Estimated by a model fitted to DFT

ML-predicted DFT-r2SCAN predicts that manganese interstitial migration in rhombohedral lithium metatantalate (R3c, #161) (singly positive) has a migration barrier of 1.61 eV.
estimated DFT-HSE06 predicts that Ni migration by the interstitial mechanism in GaAs (F-43m) (zinc-blende, charge +2) has a migration barrier of 0.7 eV.
ML-predicted DFT-r2SCAN predicts that the rhenium–vacancy pair moving on the silicon sublattice in 4H-carborundum (P6_3mc, #186) (doubly positive) has a migration barrier of 5.09 eV.
estimated DFT-r2SCAN gives niobium interstitial migration in rutile germanium oxide (P4_2/mnm, #136) (triply positive) a migration barrier of 1.76 eV.
surrogate DFT-HSE06 gives Cr migration by the interstitial mechanism in SnO2 (P42/mnm) (rutile, charge +1) a migration barrier of 0.3 eV.
ML-predicted DFT-r2SCAN gives palladium interstitial migration in zinc-blende ZnS (F-43m, #216) (doubly positive) a migration barrier of 0.81 eV.
ML-predicted DFT-r2SCAN predicts that the arsenic–vacancy pair moving on the molybdenum sublattice in bcc molybdenum (Im-3m, #229) has a migration barrier of 1.56 eV.
ML-estimated DFT-r2SCAN gives the strontium–vacancy pair moving on the gallium sublattice in zinc-blende gallium monophosphide (F-43m, #216) (net charge -4) a migration barrier of 2.46 eV.